Surrogate-model predictions

Ru(10-10) (P63/mmc)/Mo3Te4(10-11) (R-3) stack by ML-estimated r2SCAN+rVV10 -> ideal work of separation (W_sep) 2.17 J/m2
P63/mmc Hf(10-10) on P-3m1 Mg3Sb2(01-11) by ML-estimated r2SCAN+rVV10 (remark: this method failed a lab check: work of separation) -> ideal work of separation (W_sep) 1.88 J/m2
NbIr3(100) (Pm-3m)/BeTe(110) (F-43m) stack by ML-estimated r2SCAN+rVV10 (remark: this method failed a lab check: work of separation) -> ideal work of separation (W_sep) 2.68 J/m2
HoHg(100) (Pm-3m)/Tm(10-11) (P63/mmc) stack by ML-estimated r2SCAN+rVV10 -> ideal work of separation (W_sep) 2.58 J/m2
Pbcn Mo2C(010) on P4/mbm RbAlF4(100) by ML-estimated r2SCAN+rVV10 (remark: this method failed a lab check: work of separation) -> ideal work of separation (W_sep) 0.87 J/m2
ZnGa2O4(100) (Fd-3m)/BaTiO3(100) (Amm2) stack by ML-estimated r2SCAN+rVV10 -> ideal work of separation (W_sep) 1.92 J/m2
TmAu(111) (Pm-3m)/TiAl(101) (P4/mmm) stack by ML-estimated r2SCAN+rVV10 -> ideal work of separation (W_sep) 2.68 J/m2
NiAs(10-10) (P63/mmc)/ZnTe(110) (F-43m) stack by ML-estimated r2SCAN+rVV10 (remark: this method failed a lab check: work of separation) -> ideal work of separation (W_sep) 0.52 J/m2
P63/mmc Be(0001) on P-6m2 TaN(10-11) by ML-estimated r2SCAN+rVV10 -> ideal work of separation (W_sep) 4.04 J/m2
P4/mmm FeNi(101) on P63/mmc BN(0001) by ML-estimated r2SCAN+rVV10 (remark: this method failed a lab check: work of separation) -> ideal work of separation (W_sep) 1.01 J/m2
HfB2(11-20) (P6/mmm)/Ca2ZnN2(001) (I4/mmm) stack by ML-estimated r2SCAN+rVV10 (remark: this method failed a lab check: work of separation) -> ideal work of separation (W_sep) 2.41 J/m2
Cmmm BiTi8O7(010) on P21/m HfSe3(101) by ML-estimated r2SCAN+rVV10 (remark: this method failed a lab check: work of separation) -> ideal work of separation (W_sep) 0.74 J/m2
NbGe2(0001) (P6222)/Sm(0001) (P63/mmc) stack by ML-estimated r2SCAN+rVV10 -> ideal work of separation (W_sep) 2.96 J/m2
Ag(100) (Fm-3m)/Sr2Sn(101) (Pnma) stack by ML-estimated r2SCAN+rVV10 (remark: this method failed a lab check: work of separation) -> ideal work of separation (W_sep) 1.49 J/m2
P63/mmc Ti3Al(10-10) on I4/mmm NbPd3(101) by ML-estimated r2SCAN+rVV10 -> ideal work of separation (W_sep) 5.02 J/m2
TiGa3(112) (I4/mmm)/YH2(111) (Fm-3m) stack by ML-estimated r2SCAN+rVV10 -> ideal work of separation (W_sep) 1.84 J/m2
SrPd2(111) (Fd-3m)/Hf2N2S(0001) (P-3m1) stack by ML-estimated r2SCAN+rVV10 (remark: this method failed a lab check: work of separation) -> ideal work of separation (W_sep) 1.63 J/m2
Ti2O3(0001) (R-3c)/MoSe2(0001) (P63/mmc) stack by ML-estimated r2SCAN+rVV10 (remark: this method failed a lab check: work of separation) -> ideal work of separation (W_sep) 1.11 J/m2
Fdd2 PdF4(010) on I-42d ZnCN2(100) by ML-estimated r2SCAN+rVV10 -> ideal work of separation (W_sep) 1.08 J/m2
PdCu3(100) (Pm-3m)/PdAs2(100) (Pa-3) stack by ML-estimated r2SCAN+rVV10 -> ideal work of separation (W_sep) 2.5 J/m2
Ta2Se(001) (P4/nmm)/HfGeTe4(010) (Cmc21) stack by ML-estimated r2SCAN+rVV10 (remark: this method failed a lab check: work of separation) -> ideal work of separation (W_sep) 0.25 J/m2
Hf(0001) on top of LaAlO3(11−20) by ML-estimated r2SCAN+rVV10 (remark: this method failed a lab check: a work of adhesion's change between two substrates) -> separation work 2.3 J/m2
K2PdCl6(111) (Fm-3m)/Si(111) (Fd-3m) stack by ML-estimated r2SCAN+rVV10 -> ideal work of separation (W_sep) 1.61 J/m2
P63/mmc Sc2O2S(0001) on Fm-3m SnF3(111) by ML-estimated r2SCAN+rVV10 -> ideal work of separation (W_sep) 0.71 J/m2
TbZn(100) (Pm-3m)/ScS(100) (Fm-3m) stack by ML-estimated r2SCAN+rVV10 -> ideal work of separation (W_sep) 2.13 J/m2
Fe(110) (Im-3m)/SrPd5(10-10) (P6/mmm) stack by ML-estimated r2SCAN+rVV10 -> ideal work of separation (W_sep) 3.7 J/m2
MnF2(101) (P42/mnm)/MgTi2O5(001) (Cmcm) stack by ML-estimated r2SCAN+rVV10 -> ideal work of separation (W_sep) 1.07 J/m2
HfH2(112) (I4/mmm)/CuAu(101) (P4/mmm) stack by ML-estimated r2SCAN+rVV10 -> ideal work of separation (W_sep) 2.51 J/m2
R32 Ni3Se2(10-11) on Pm-3n Mo3Si(100) by ML-estimated r2SCAN+rVV10 -> ideal work of separation (W_sep) 3.12 J/m2
Hf(0001) (P63/mmc)/Sr2Nb5O9(001) (P4/mmm) stack by ML-estimated r2SCAN+rVV10 -> ideal work of separation (W_sep) 2.52 J/m2
SrO(100) (Fm-3m)/Bi2O2Se(101) (I4/mmm) stack by ML-estimated r2SCAN+rVV10 -> ideal work of separation (W_sep) 0.55 J/m2
AlInAs2(001) (P-4m2) [zincblende (100)]/BaTiO3(100) (P4mm) stack by ML-estimated r2SCAN+rVV10 -> ideal work of separation (W_sep) 1.19 J/m2